Estimates, from a fitted model

For each compound: ML-estimated relative permittivity; ML-estimated formation enthalpy [eV/atom]; ML-estimated Young's modulus [GPa]
EuCsO₂ (I4₁/amd): 14.1 -2.72 83
PbAgIO (P4/nmm): 19.3 -0.73 33.0
Ba₂Mg₀.₉Zn₀.₁WO₆: 18.7 -3.00 195
Ba₅Ta₂.₁Nb₁.₉O₁₅: 31.1 -3.29 171
DyRb₉Sb₆Cl₃₀: 11.1 -1.62 18.2
DyScGa2FeSe7: 14.2 -1.18 60
Ce₀.₄Sm₀.₆O₁.₇₅: 21.7 -3.77 187
ZnCsF₃ (Pnma): 8.4 -2.86 51
BiGdSSeO: 57 -1.79 80
Ba₂Ta₀.₀₃Nb₀.₉₇InLa₀.₀₃₆O₆.₀₅: 30.1 -2.96 207
LaSr₂SbO₆: 17.8 -2.96 151
LaF₂.₁Cl₀.₉: 11.4 -4.00 80
ScBr₃: 7.3 -1.99 25.9
Nd₃YBa₄O₁₀: 25.2 -3.40 123
Ga0.95B0.05N: 10.2 -0.73 291
PtGd₆S₃O₇: 16.8 -3.17 149